Compound & Space group & Theory & Estimated band gap E$_{g}$ [eV] \\
\hline
Hf$_{3}$La$_{2}$O$_{9}$ & No. 165 & ML-hybrid DFT (HSE06) & 5.67 \\